Output of a DFT surrogate for real and hypothetical materials (not simulated directly).

[ML-r2SCAN+rVV10] AlCa3N11 (space group Amm2, orthorhombic): B0 = 60 GPa
[ML-r²SCAN] PdNiZnO4 (space group Imma, orthorhombic), (110) surface plane: E_surf = 1.38 J/m2
[ML-r2SCAN with HSE06 band edges] Y2HgS4 (space group Pnma), S on Hg's site, in the growth that favours it most (remark: further charges may be stable): defect formation energy at mid-gap = 1.24 eV
[ML-r²SCAN] Sr2Al9 (space group R-3c): estimated band gap = 0.00 eV